Estimates, from a fitted model

For each compound: ML-estimated formation enthalpy [eV/atom]; ML-estimated thermal conductivity [W/(cm K)]
YbSn2: -0.61 0.194
antimony pentafluoride (SbF5): -2.26 0.0257
TaCl2: -1.27 0.0466
DyCr2Sb5: -0.39 0.074
CsHoF4: -3.96 0.0173
Li0.3In1.7: -0.13 0.66
K2O3: -1.09 0.0170
YCo2HO5: -2.03 0.0393
Sr3N2: -0.70 0.0241
Ta0.95Nb0.05S1.043: -1.01 0.081
MgSnS4Ag2: -0.65 0.0090
silver metagermanate (Ag2GeO3): -1.01 0.0115
LaB3: -0.57 0.407
SrAlSiO4F: -3.55 0.0353
Sc0.15Y0.85CoO2.982: -2.65 0.0436
NaCeBrF10: -2.44 0.0102